README: all listed values are machine-learned estimates of what the stated method would give and should not be cited as calculations or measurements. Some random noise has been added.

When an interface between Nb3Au2 and SiGe(110) containing an extra Ru atom between lattice sites (remark: an idealized interface) is treated with surrogate r2SCAN, the interface segregation energy (lowest-energy interface site minus semiconductor bulk site) is -2.7 eV.
The surrogate r2SCAN data give the segregation energy (best interface site versus semiconductor bulk, negative values favour pile-up) for Zr at an interstitial site at the plane of contact between Y3Au2 and Si(001) (remark: an idealized interface) as -3.1 eV.
For an interstitial Co atom at the buried interface of PdSi (MnP type)-covered Si(110) (remark: an idealized interface), we find the surrogate r2SCAN segregation energy (final minus initial energy as the dopant leaves the semiconductor interior for the best interface site) to be -1.6 eV.
We consider a substitutional S atom at the interface that Si(111) forms with IrGe (remark: an idealized interface), for which the surrogate r2SCAN interface segregation energy (referenced to the dopant inside the semiconductor, negative if the best interface site attracts it) is about -1.3 eV.
Surrogate r2SCAN segregation energy per dopant atom for an interstitial C atom located at the SiGe(001)/WSi2 boundary (remark: an idealized interface): about -2.9 eV.
[surrogate r2SCAN] The solute segregation energy (energy with the dopant at its preferred interface site less that with it in the semiconductor) for an extra Ti atom between lattice sites at the buried interface of V2C-covered Si(001) (remark: an idealized interface) is -1.88 eV.
In this work, the segregation energy (best interface site versus semiconductor bulk, negative values favour pile-up) for the Li_i defect located at the Si(111)/ReSi boundary (remark: an idealized interface) at the surrogate r2SCAN level is -0.41 eV.
System: the F_i defect located at the Ge(110)/Ni3Sn4 (relaxed from COD 2106093) boundary (remark: an idealized interface); functional: surrogate r2SCAN; segregation energy (best interface site versus semiconductor bulk, negative values favour pile-up): -1.1 eV.
Based on surrogate r2SCAN, the energy of segregation (dopant at the optimal interface site minus dopant in the semiconductor) for P occupying one Si site at the interface of Ru (hcp) on Si(110) (remark: an idealized interface) is estimated at -0.7 eV.
According to surrogate r2SCAN, the segregation energy (best interface site versus semiconductor bulk, negative values favour pile-up) for ZrMo2 (relaxed from COD 1522745) on SiGe(001) with the Pd interstitial at the interface (remark: an idealized interface) equals -1.8 eV.
Property: bulk-to-interface transfer energy (dopant energy at the best interface site minus that in the semiconductor); system: the Pt_i defect at the interface of Si(001) with an overlayer of Ti2Cu3 (relaxed from COD 1525232) (remark: an idealized interface); surrogate r2SCAN value: -3.1 eV.
The surrogate r2SCAN data give the segregation energy (best interface site versus semiconductor bulk, negative values favour pile-up) for Al at an interstitial site at an interface site in the Y5Ge3/Si(001) stack (remark: an idealized interface) as -2.5 eV.
Result for an interface between TaB2 and Si(001) containing an interstitial Ta atom (remark: an idealized interface), surrogate r2SCAN level, best-site segregation energy: -2.69 eV.
Q: What is the surrogate r2SCAN segregation energy (dopant energy at the best interface site minus that inside the semiconductor) for substitutional Sn on the Si site placed at the Cr3Ga-on-Si(111) interface (remark: an idealized interface)? A: -0.06 eV.
For a system consisting of Cl at an interstitial site at the interface of Ge(001) with an overlayer of CaSi (remark: an idealized interface), the surrogate r2SCAN segregation energy (minimum dopant energy over interface sites minus its energy within the semiconductor) is -4.2 eV.
Modelling an extra F atom between lattice sites located at the Ge(110)/Ca2In boundary (remark: an idealized interface) with surrogate r2SCAN, one finds that the segregation energy (final minus initial energy as the dopant leaves the semiconductor interior for the best interface site) is about -3.1 eV.
